Approximate values from a learned model for real and hypothetical materials

With ML-DFT (r2SCAN), we obtain for NaCaNbO4 in Pnma a sum of infrared (IR) band intensities of 4432 km/mol.

Calculations on Sr5Pa3O12Cl in P6_3/m with ML-DFT (r2SCAN) yield a sum of infrared (IR) band intensities of 16837 km/mol.